Ti2BeFe6O14 [No. 62] was studied in ML-DFT-r2SCAN (remark: without LO-TO splitting), where its ω_max(Γ) equals 882 cm^-1.
Within ML-DFT-r2SCAN, Co2ZnS4 [No. 4] (remark: without LO-TO splitting) is found to have an ω_max(Γ) of 401 cm^-1.